Estimates from a network trained on simulations for real and hypothetical materials:

compound & symmetry & method & result \\
\hline
AgCl$_{5}$GdNa & I-42d & ML-r2SCAN meta-GGA & energy of formation -2.0 eV per atom \\
C$_{4}$Nb$_{14}$Se$_{23}$ & Cmmm & ML-GGA-PBEsol & resistivity at 300 K 196 μΩ cm \\